# Predictions of a model fitted to DFT for known or invented materials (not calculations)

According to ML-r2SCAN+rVV10 with HSE06 band edges, Li(Cd) in CdMg₂Te₃ (No. 9) (at the defect's most favorable μ limit) (remark: further charges may be stable) has a formation energy (E_F = E_g/2) of 0.18 eV.
According to an ML model of the study of a defect (r2SCAN, against HSE06's band edges), Naᵢ in C₆H₁₆N₆O₆ (No. 14) (remark: further charges may be stable) has a defect formation energy at mid-gap under the most favorable growth conditions of 1.33 eV.
At the ML-r2SCAN with HSE06 band edges level, V(Li) in Li₂Se₃Si (No. 14) (at the defect's most favorable μ limit) (remark: further charges may be stable) shows a formation energy (E_F = E_g/2) of 0.04 eV.
At the ML model of the study of a defect (r2SCAN+rVV10, against HSE06's band edges) level, Cuᵢ in ordered InAs₀.₅P₀.₅ (No. 115) (remark: further charges may be stable) shows a defect formation energy at mid-gap under the most favorable growth conditions of 0.91 eV.